Properties predicted by machine learning for materials that may not exist:

Calculations on Mg$_{4}$CuAl in P4/mmm, tetragonal with ML-DFT-r2SCAN yield a Θ$_{D}$ of 388 K.
With ML-DFT-r2SCAN, we obtain for BaSr(O2)2 in C2/m a Θ$_{D}$ of 337 K.
With ML-DFT-r2SCAN, we obtain for Y$_{6}$CuZn$_{2}$ in P-62m, hexagonal a Θ$_{D}$ of 246 K.
Calculations on WMoSe$_{3}$S in Pmn2$_{1}$, orthorhombic with ML-r2SCAN+rVV10 yield a Θ$_{D}$ of 272 K.
With ML-DFT-r2SCAN, we obtain for Sr2AgGa4Al3 in P-4m2 a Θ$_{D}$ of 309 K.
With ML-DFT-r2SCAN, we obtain for CaLaCu2Fe4 in Amm2 a Θ$_{D}$ of 300 K.
Calculations on MgCoIr2 in Imm2 with ML-DFT-r2SCAN yield a Θ$_{D}$ of 376 K.
Calculations on Y$_{2}$In$_{2}$Te in R-3m, rhombohedral with ML-r2SCAN+rVV10 yield a Θ$_{D}$ of 230 K.